Learned estimates of DFT results for real and hypothetical materials (not first-principles results):

With ML-HSE06 + spin-orbit coupling, we obtain for a GaN/In0.125Al0.6875Ga0.1875N heterostructure on GaN(10−10) (remark: this method failed a lab check) a valence band offset (first layer relative to the second layer) of 0.30 eV.
With ML-r²SCAN, we obtain for a-SiO2/(B,Ho)O_x/a-HfO2 (B:Ho = 50:50 in the interlayer) (remark: a learned potential made the glass; this method failed a lab check; the HfO2 is largely crystalline) a threshold voltage shift of -0.237 V.
Calculations on SrWC2 in Pnma with ML-r²SCAN yield a B_0 of 118 GPa.
Calculations on WNiB2 in Pnma, No. 62 with ML-r²SCAN yield a room-temperature resistivity of 26.2 micro-ohm cm.
Calculations on La8AlGe4Pd11 in P63/mmc with ML-r²SCAN yield a shear modulus of 30.7 GPa.
With ML-RPBE, we obtain for a (103)-oriented WMnPt6 surface in P4/mmm, No. 123 a ΔE_O (RPBE) of -0.67 eV.
With ML-r2SCAN+rVV10 with HSE06 band edges, we obtain for 1L-SnS/Pb(110) (remark: this method failed a lab check) an n-type barrier height of 0.77 eV.
With ML-r²SCAN, we obtain for BaMgPdZn2 in Ima2, No. 46 a predicted E_gap of 0.00 eV.
With ML-r2SCAN+rVV10 with HSE06 band edges, we obtain for substitutional Au on the Mg site in Bi2MgSe4 in R-3m, No. 166 (in the growth that favours it most) (remark: further charges may be stable) a formation energy with the Fermi level at midgap of 0.54 eV.
Calculations on the PtCoO2/β-Ga2O3(010) contact with ML-r2SCAN with HSE06 band edges (remark: this method failed a lab check) yield an n-type barrier height of 1.33 eV.
With ML-r2SCAN+rVV10, we obtain for Fddd TiSi2(111) on Fm-3m LaN(100) (remark: this method failed a lab check) an interfacial work of separation of 1.61 J/m^2.
With ML-r2SCAN+rVV10, we obtain for glassy Te70P15S15 (remark: a learned potential made the glass) a formation energy of 0.10 eV/atom.
Calculations on 1L-PbI2/Mo(110) with ML-r2SCAN+rVV10 with HSE06 band edges (remark: this method failed a lab check) yield an n-type barrier height of 1.05 eV.
Calculations on the Zr3Pd–Al2O3 interface with ML-r²SCAN (remark: a learned potential made the glass) yield a work of adhesion W_ad for rigid separation of 3.32 J/m^2.
With ML-r2SCAN+rVV10 with HSE06 band edges, we obtain for 1L-BiOBr/Al(110) (remark: this method failed a lab check) an n-type barrier height of -0.51 eV.
With ML-r²SCAN, we obtain for ScNb2Rh9 in P4/mmm, No. 123 a shear modulus of 140 GPa.